Crystal, Space group, System, Functional, Remark, Result
Zr, P6/mmm, dilute Ti solute, ML-r²SCAN, -, enthalpy of solution from the pure element 0.26 eV
C₁₄H₁₀N₂OS, Pc, Oᵢ, ML-r²SCAN with HSE06 band edges, further charges may be stable, E(0/-) - E_VBM 2.51 eV